Estimates, from a fitted model

For each compound: ML-estimated band gap [electron-volts]; ML-estimated average volume per atom [Å³ per atom]; ML-estimated shear modulus [GPa]
NaSmTe2: 2.01 32.5 18.2
NaSeO2F: 4.79 14.50 17.2
Y2H12PtCl6O26: 3.68 11.93 12.4
Mn2Ir2O7: 0.69 10.37 85
Cs3SiTe3: 2.45 44.1 6.8
Gd2SrY2O7: 5.46 14.62 70
Li2Se0.7Te0.3O4: 4.40 11.27 34.0
Eu2ZnSi2S6O: 2.60 21.9 25.6